Surrogate-model predictions

| Compound | Functional | Remark | Work of separation per unit area [J/m²] |
|---|---|---|---|
| Ag3Sn(001) on chrome carbide (101) | ML-predicted r2SCAN+rVV10 | - | 2.55 |
| P63/mmc Ti3Al(0001) on P6/mmm SrAg5(0001) | ML-predicted r2SCAN+rVV10 | - | 2.84 |
| diyttrium carbide (10-14) on potassium sulfate (001) | ML-predicted r2SCAN+rVV10 | this method failed a lab check: work of separation | 0.6 |
| nickel arsenide (10-10) on gallium antimonide (110) | ML-predicted r2SCAN+rVV10 | this method failed a lab check: work of separation | 0.84 |
| R-3m PdCoO2(01-12) on P-6m2 NbN(10-11) | ML-predicted r2SCAN+rVV10 | - | 3.5 |
| strontium(10-11) on aluminum fluoride (11-20) | ML-predicted r2SCAN+rVV10 | this method failed a lab check: work of separation | 0.94 |
| chrome carbide (001) on barium metasilicate (001) | ML-predicted r2SCAN+rVV10 | this method failed a lab check: work of separation | 1.06 |
| lanthanum oxyselenide (0001) on magnesium oxide (100) | ML-predicted r2SCAN+rVV10 | - | 0.64 |